Machine-learning estimates, not calculations

| crystal | space group | system | functional | result |
|---|---|---|---|---|
| 3C-SiC | - | Sn on Si's site next to interstitial Cu | estimated HSE06 | equilibrium binding energy at mid-gap 0.11 eV |
| monoclinic HfO2 | P21/c | complex of selenium substituting for oxygen and a hydrogen interstitial | ML-estimated HSE06 | binding energy of the pair in charge state +7 -1.01 eV |